Estimated by a model fitted to DFT

When a Ni2B (110)/BaS3 (100) stack is calculated with ML-estimated r2SCAN+rVV10 (remark: this method failed a lab check: work of separation), the work of separation is 2.43 J m-2. We ran ML-estimated r2SCAN+rVV10 on a HfB12 (100)/hexagonal CdSe (11-20) stack (remark: this method failed a lab check: work of separation) and found that its work of separation is 1.15 J m-2. When a Ca3V2O8 (11-2)/Ag2O3 (010) stack is calculated with ML-estimated r2SCAN+rVV10, the work of separation is 1.57 J m-2. We ran ML-estimated r2SCAN+rVV10 on a LaBi (100)/Ga2Se3 (010) stack (remark: this method failed a lab check: work of separation) and found that its work of separation is 0.75 J m-2. We ran ML-estimated r2SCAN+rVV10 on a Ni2Si (100)/HfB2 (11-20) stack and found that its work of separation is 4.55 J m-2. We ran ML-estimated r2SCAN+rVV10 on a Ta3B2 (111)/SrAgP (10-12) stack (remark: this method failed a lab check: work of separation) and found that its work of separation is 2.34 J m-2. When a RbDyO2 (10-14)/wurtzite CuI (11-20) stack is calculated with ML-estimated r2SCAN+rVV10, the work of separation is 0.56 J m-2. We ran ML-estimated r2SCAN+rVV10 on a Zr9S2 (001)/BaHBr (001) stack (remark: this method failed a lab check: work of separation) and found that its work of separation is 0.68 J m-2.